Within ML-HSE06 with spin–orbit coupling, the interface of InxGa1−xAs (x = 0.875) with ZnxMg1−xSe (x = 0.3125), pseudomorphic on InP(001) (remark: this method failed a lab check) is found to have a hole barrier from the first layer into the second of 1.56 eV.

Within ML-r2SCAN+rVV10, the (07-72) surface of KAsF6 (R-3) is found to have an ionization potential of 10.00 eV.

Within ML-r2SCAN with HSE06 band edges, a copper interstitial (Cu_i) in Li2CN2 (I4/mmm, #139) (remark: further charges may be stable) is found to have a transition level above valence band (+1/0) of 2.81 eV.

Within ML-r2SCAN+rVV10, GeSiS3 (P2_1, #4) is found to have a hole mass of 1.34 m_e.